These calculated values have been blurred a little, so none is exact

Crystal, Symmetry, System, Theory, Result
monoclinic HfO2, P21/c, complex of N on the O sublattice and one Ba atom in place of a host Hf atom at nearest-neighbour separation, approximate HSE06, "-1/-3 level, VBM-referenced 3.35 eV"
monoclinic ZrO2, P21/c, substitutional Mg on the Zr site paired with substitutional C on the O site at nearest-neighbour distance, approximate HSE06, +4/+2 level relative to the VBM 1.79 eV
wurtzite GaN, P63mc, Li_Ga-Zn_Ga pair, approximate HSE06, ε(-2/-3) referenced to the valence band edge 1.94 eV
α-Al2O3, R-3c, Hf on Al's site next to a vacancy of O, approximate HSE06, position of the +1/0 level above the VBM 5.6 eV